Estimates for ideal, clean interfaces

{"compound": "lutetium(0001) covered by cadmium(0001)", "method": "estimated r2SCAN+rVV10", "work of separation [J/m²]": 2.2}
{"compound": "cobalt(0001)/Si-terminated titanium silicon carbide (0001) (312 MAX structure) interface", "method": "estimated r2SCAN+rVV10", "remark": "this method has passed no lab check, and failed one on pairs that react", "work of separation [J/m²]": 4.4}
{"compound": "cobalt(0001)/diniobium carbide (0001) (anti-CdI2 structure) interface", "method": "estimated r2SCAN+rVV10", "remark": "this method has passed no lab check, and failed one on pairs that react", "work of separation [J/m²]": 5.2}
{"compound": "tantalum triselenide (10-1) covered by ditungsten carbide (101)", "method": "estimated r2SCAN+rVV10", "work of separation [J/m²]": 1.8}
{"compound": "YCuS2(001) covered by antimony(0001)", "method": "estimated r2SCAN+rVV10", "remark": "this method failed a lab check: work of separation", "work of separation [J/m²]": 0.4}
{"compound": "lithium fluoride (100) covered by scandium monotelluride (10-13)", "method": "estimated r2SCAN+rVV10", "remark": "this method failed a lab check: work of separation", "work of separation [J/m²]": 0.5}
{"compound": "lutetium phosphate (100) covered by nickel arsenide (10-11)", "method": "estimated r2SCAN+rVV10", "remark": "this method failed a lab check: work of separation", "work of separation [J/m²]": 0.7}
{"compound": "barium orthovanadate (0001) covered by Nb5Te4(100)", "method": "estimated r2SCAN+rVV10", "remark": "this method failed a lab check: work of separation", "work of separation [J/m²]": 0.2}
{"compound": "Y5Ge3(0001) covered by titanium disilicide (010) [Fddd]", "method": "estimated r2SCAN+rVV10", "work of separation [J/m²]": 3}
{"compound": "Fm-3m Ag(110) on Pa-3 PtP2(110)", "method": "estimated r2SCAN+rVV10", "remark": "this method failed a lab check: work of separation", "work of separation [J/m²]": 2.2}
{"compound": "Fm-3m Ag(111) on P-6m2 LiPd(10-11)", "method": "estimated r2SCAN+rVV10", "work of separation [J/m²]": 2.3}
{"compound": "Co2AlSi2(11-20) covered by LaRh2(111)", "method": "estimated r2SCAN+rVV10", "work of separation [J/m²]": 2.7}